Estimates from a network trained on simulations:

Within ML-DFT (r2SCAN), a (0001)-oriented surface of SbPt₈ (P3̄m1) is found to have a surface energy σ of 1.16 J m⁻².

Within ML-r²SCAN with HSE06 band edges, an As atom occupying a Hf lattice site (AsHf) in HfZrO₄ (Cmmm) (remark: further charges may be stable) is found to have a (0/+1) donor level above the valence band of 2.89 eV.

Within ML-r²SCAN+rVV10, Hf₀.₅₃Sc₀.₄₇O₀.₆₇₂N₀.₇₂₈ glass (remark: a learned potential made the glass) is found to have an energy of formation from the elements of -2.70 eV atom⁻¹.

Within an ML model of a dielectric-dependent hybrid with spin–orbit coupling, BaSnO3/CaZrO3 on KNbO3(001) (remark: this method failed a lab check) is found to have a VBO (BaSnO₃ relative to CaZrO₃) of -0.23 eV.

Zr₃MoN₆ (Cmc2₁) was studied in ML-GW (G0W0@r²SCAN), where its estimated bandgap energy equals 2.46 eV.

Within ML-DFT (r2SCAN), YScGe₂ (Pmc2₁) is found to have an enthalpy of formation of -0.91 eV atom⁻¹.

Y3Ni8Sc (P-1) was studied in ML-DFT (r2SCAN), where its plasma energy equals 2.55 eV.

The As vacancy (VAs) in Cs₉In₅As₈ (Ccce) was studied in ML-r²SCAN+rVV10 with HSE06 band edges (remark: further charges may be stable), where its (0/+1) donor level above the valence band equals 1.06 eV.